- Rb2SnPb (P21): ML-r2SCAN+rVV10 shifted to the HSE06 gap predicted offset of the absorption onset above the band gap 0.146 eV
- S6Se2TiW3 (P-6m2, no. 187): ML-r2SCAN+rVV10 shifted to the HSE06 gap predicted offset of the absorption onset above the band gap 0.607 eV
- NiNbO4 (I41md): ML-r2SCAN+U shifted to the HSE06 gap predicted offset of the absorption onset above the band gap 0.161 eV
- Ir2MnS4 (Fd-3m, no. 227): ML-r2SCAN shifted to the HSE06 gap predicted offset of the absorption onset above the band gap 0.116 eV
- AgCaScSe3 (Cmcm, no. 63): ML-r2SCAN shifted to the HSE06 gap predicted offset of the absorption onset above the band gap 0.290 eV
- Ag3Bi2F13Ra3S3 (P1, no. 1): ML-r2SCAN+rVV10 shifted to the HSE06 gap predicted offset of the absorption onset above the band gap 0.199 eV
- MnNa4O6Sb (P1, no. 1): ML-r2SCAN+U shifted to the HSE06 gap predicted offset of the absorption onset above the band gap 0.163 eV
- Hf4Mg3O12Zn (Pm, no. 6): ML-r2SCAN shifted to the HSE06 gap predicted offset of the absorption onset above the band gap 0.174 eV
- BaInLaO4 (P21/c, no. 14): ML-r2SCAN shifted to the HSE06 gap predicted offset of the absorption onset above the band gap 0.443 eV
- F8GeMg4N2Rb2 (P1, no. 1): ML-r2SCAN shifted to the HSE06 gap predicted offset of the absorption onset above the band gap 0.281 eV
- langbeinite-type Cs2Mo3Ni2O12: ML-r2SCAN+U shifted to the HSE06 gap predicted offset of the absorption onset above the band gap 0.045 eV
- MnO4Te (P2/m, no. 10): ML-r2SCAN+U+rVV10 shifted to the HSE06 gap predicted offset of the absorption onset above the band gap 0.557 eV
- CdLa2NaO12P3 (C2/c, no. 15): ML-r2SCAN shifted to the HSE06 gap predicted offset of the absorption onset above the band gap 0.477 eV
- Cl8K2OsSr (P-1, no. 2): ML-r2SCAN+rVV10 shifted to the HSE06 gap predicted offset of the absorption onset above the band gap 0.122 eV
- GaHO2 (Pmn21, no. 31): ML-r2SCAN shifted to the HSE06 gap predicted offset of the absorption onset above the band gap 0.088 eV
- In3O7W (P1, no. 1): ML-r2SCAN shifted to the HSE06 gap predicted offset of the absorption onset above the band gap 0.730 eV
- MgZn3B8S16 (C2): ML-r2SCAN shifted to the HSE06 gap predicted offset of the absorption onset above the band gap 0.589 eV
- Fe3O22Pu4Rh6 (Pmc21, no. 26): ML-r2SCAN shifted to the HSE06 gap predicted offset of the absorption onset above the band gap 0.044 eV
- SbBO3 (P21/c): ML-r2SCAN shifted to the HSE06 gap + spin-orbit coupling predicted offset of the absorption onset above the band gap 0.159 eV
- PbS6Sr2U (R3, no. 146): ML-r2SCAN+rVV10 shifted to the HSE06 gap predicted offset of the absorption onset above the band gap 0.229 eV
- LuO4Sc (I41/a, no. 88): ML-r2SCAN shifted to the HSE06 gap predicted offset of the absorption onset above the band gap 0.116 eV
- K2SnTe4Zn (I-42m, no. 121): ML-r2SCAN+rVV10 shifted to the HSE06 gap predicted offset of the absorption onset above the band gap 0.809 eV
- Rb2SnS3 (C2/m): ML-r2SCAN+rVV10 shifted to the HSE06 gap predicted offset of the absorption onset above the band gap 0.147 eV
- CsCuMgSe2 (Cmme): ML-r2SCAN+rVV10 shifted to the HSE06 gap predicted offset of the absorption onset above the band gap 0.348 eV